Predictions of a model fitted to DFT for possibly hypothetical materials (not calculations)

Calculations on amorphous Al71Si15Hf8La6 oxide with ML-r2SCAN (remark: a learned potential made the glass) yield a static relative permittivity ε_r of 9.6. With ML-r2SCAN, we obtain for the (01-12) surface of Li6O2(O2) [P3m1] a VBM depth below vacuum of 3.74 eV. Calculations on the β-Ga1.25Al0.75O3/β-Ga1.75In0.25O3 interface (substrate: β-AlGaO3(001)) with an ML model of a dielectric-dependent hybrid + spin-orbit coupling (remark: this method failed a lab check) yield a band offset CBM(β-In0.25Ga1.75O3) − CBM(β-Al0.75Ga1.25O3) of -0.93 eV. Calculations on WIr5Ga4 [#123] with ML-r2SCAN yield a bulk modulus K of 265 GPa. With ML-r2SCAN, we obtain for PdGe3S4 [#84] a shear modulus of 17.6 GPa. With ML-r2SCAN, we obtain for Cu3MoS4 [#215] a predicted E_gap of 0.00 eV. Calculations on the interface between Zn (0001) and LiTaO3 (11−20) (lithium niobate type) with ML-r²SCAN+rVV10 with HSE06 band edges yield a barrier height Φ_Bn of 0.77 eV. With ML-r²SCAN+rVV10 with HSE06 band edges, we obtain for interstitial hydrogen (H_i) in Bi2O2(SeO3) [#39] (in the growth that favours it most) (remark: further charges may be stable) a formation energy with the Fermi level at midgap of 0.52 eV. Calculations on the (001) BiSbSe3 surface [#10] (from the bulk band edges) with ML-r²SCAN+rVV10 yield a VBM depth below vacuum of 5.46 eV. With ML-r²SCAN+rVV10, we obtain for amorphous Ta41Zr39Ge20 oxide (remark: a learned potential made the glass) a Young's modulus of 99 GPa. With ML-r2SCAN, we obtain for amorphous Si87Sc9Y4 oxide (remark: a learned potential made the glass) a formation energy of -3.00 eV per atom. With ML-r²SCAN with HSE06 band edges, we obtain for Ga2AsSb (110) contacted by V2B3 (remark: this method failed a lab check) a barrier height Φ_Bn of 0.01 eV. Calculations on interstitial copper (Cu_i) diffusion in CuAlGeSe4 [#82] (ion charge: 2, path: the easiest) with ML-HSE06 on a learned potential's paths yield a migration barrier of 0.35 eV. Calculations on the (010) BeCN2 surface [#36] with ML-r2SCAN yield a VBM depth below vacuum of 5.80 eV. With an ML model of the study of adsorption in HSE06 (starting from r²SCAN+rVV10's structures), we obtain for the (100) CsLaW2O8 surface [#2] a HSE06 adsorption energy of H of 1.04 eV. Calculations on the Hf_W–W_Hf double antisite in WHfS4 [#35] (charge: 0) with ML-r²SCAN+rVV10 yield a total energy change on exchanging the positions of two nearby atoms of 0.43 eV. With an ML model of the study of a defect (r²SCAN, against HSE06's band edges), we obtain for interstitial hydrogen (H_i) in ZnBe3Te4 [#31] (remark: further charges may be stable) a ΔE_f of the defect at midgap under optimal growth conditions for its formation of 1.52 eV. Calculations on the AlSb0.875P0.125/Al0.625In0.375As interface (substrate: In0.125Al0.875Sb(001)) with ML-HSE06 + spin-orbit coupling (remark: this method failed a lab check) yield a band offset VBM(AlP0.125Sb0.875) − VBM(In0.375Al0.625As) of 0.19 eV. With ML-r²SCAN+rVV10 with HSE06 band edges, we obtain for a film of AlInN2 (010) [wurtzite (10-10)] on Si (110), lattice match 2 a band offset VBM(AlInN2) − VBM(Si) of -1.55 eV. Calculations on the Tl_Sn–Sn_Tl double antisite in Tl2CdSnS4 [#121] (charge: 0) with ML-r2SCAN yield a total energy change on exchanging the positions of two nearby atoms of 1.53 eV. Calculations on Nb3P4 [#14] with ML-r²SCAN+rVV10 yield a formation energy of -0.89 eV per atom. With ML-r2SCAN, we obtain for amorphous Si0.7La0.3O1.278N0.382 (remark: a learned potential made the glass) a predicted E_gap (incl. tail states) of 3.48 eV. With ML-HSE06 with spin-orbit coupling where it matters, over all directions, we obtain for CaSO4 [#152] a conduction-band effective mass of 0.55 m_0. Calculations on Ba2MnGaS5 [#36] with ML-r²SCAN+rVV10 yield a shear modulus of 21.3 GPa.